Machine-learning estimates for known or invented materials (not simulated directly)

formula, symmetry, case, functional, formation enthalpy [eV]
TiTaSi₂Sb₂, P4mm, "neutral silicon monovacancy, Si-rich", ML-DFT-r2SCAN, 1.88
Li₃BN₂, I4₁/amd, "neutral nitrogen monovacancy, N-rich", ML-DFT-r2SCAN, 4.89
intermetallic ZnVIn₂, P4/mbm, "neutral vanadium monovacancy, V-rich", ML-r²SCAN+rVV10, 0.94
NiGa₃₅N₃₆ (nickel gallium nitride), P3m1, "neutral nitrogen monovacancy, N-rich", ML-DFT-r2SCAN, 1.36